Surrogate-model predictions

We ran ML-predicted r2SCAN on vacancy-assisted diffusion of substitutional selenium on oxygen sites in rhombohedral Al2 O3 (space group R-3c, #167) (corundum, neutral) and found that its migration barrier is 4.75 eV.
When the indium-vacancy pair (In_Y–Va_O) in C-type Y₂O₃ is calculated with estimated HSE06, the pairing energy (positive if bound) for Fermi energy at the conduction band edge is 0.87 eV.
When vacancy-assisted diffusion of substitutional iron on zinc sites in cubic Te1 Zn1 (space group F-43m, #216) (zinc-blende, -2 charge state) is calculated with ML-r2SCAN, the migration barrier is 1.22 eV.
When the potassium-carbon pair (K_W–Cᵢ) in 2H-WS₂ is calculated with ML-estimated HSE06 (remark: shallow levels aren't counted), the charge-state transition level (+1/0) referenced to the VBM is 0.26 eV.
We ran ML-HSE06 on the fluorine-oxygen pair (F_C–O_C) in 4H-SiC (space group P6₃mc, #186) (remark: shallow levels aren't counted) and found that its charge-state transition level (+5/+3) referenced to the VBM is 0.17 eV.
We ran ML-estimated HSE06 on the tungsten-manganese pair (W_Hf–Mnᵢ) in monoclinic HfO₂ (space group P2₁/c, #14) (remark: shallow levels aren't counted) and found that its charge-state transition level (+1/0) referenced to the VBM is 3.7 eV.
We ran ML-predicted HSE06 on Moᵢ migration in cubic Cu2 O1 (space group Pn-3m, #224) (cuprite, +1 charge state) and found that its migration barrier is 0.79 eV.
When the manganese-nitrogen pair (Mn_Mg–Nᵢ) in rock-salt MgO is calculated with estimated HSE06 (remark: shallow levels aren't counted), the charge-state transition level (+3/+2) referenced to the VBM is 0.53 eV.
When Si on Ga's site next to interstitial vanadium (V, which isn't a vacancy) in InGaZnO4 (space group P2/m) (an ordered alloy) is calculated with ML-predicted HSE06 (remark: shallow levels aren't counted), the charge-state transition level (+2/+1) referenced to the VBM is 2.51 eV.
When the fluorine-tellurium pair (F_O–Te_O) in monoclinic ZrO₂ (space group P2₁/c, #14) is calculated with ML-HSE06 (remark: shallow levels aren't counted), the charge-state transition level (+7/+5) referenced to the VBM is 0.55 eV.
We ran ML-predicted HSE06 on the carbon-yttrium pair (C_O–Y_Al) in rhombohedral perovskite LaAlO₃ (remark: shallow levels aren't counted) and found that its charge-state transition level (+4/+2) referenced to the VBM is 2.51 eV.
When Ta on W's site next to interstitial O in 2H-WSe2 (space group P63/mmc) is calculated with ML-estimated HSE06 (remark: shallow levels aren't counted), the charge-state transition level (0/−1) referenced to the VBM is 0.16 eV.
We ran ML-HSE06 on Ca on Ga's site next to interstitial C in wurtzite GaN (space group P63mc) and found that its pairing energy (positive if bound) for neutral defects is 2.47 eV.
When Auᵢ migration in cubic As1 B1 (space group F-43m, #216) (zinc-blende, +1 charge state) is calculated with ML-predicted HSE06, the migration barrier is 1.24 eV.
We ran estimated HSE06 on Sb on Sn's site next to interstitial Na in rutile SnO2 (space group P42/mnm) and found that its pairing energy (positive if bound) for neutral defects is -0.36 eV.
We ran ML-HSE06 on the magnesium-fluorine pair (Mg_B–Fᵢ) in cubic BN (remark: shallow levels aren't counted) and found that its charge-state transition level (0/−1) referenced to the VBM is 2.16 eV.